Values estimated by a neural network for materials that may not exist:

With ML-r2SCAN+rVV10, we obtain for Ga(010) on Al2O3(0001) (corundum structure) (remark: this method failed a lab check) a work of separation W_sep of 0.96 J m-2.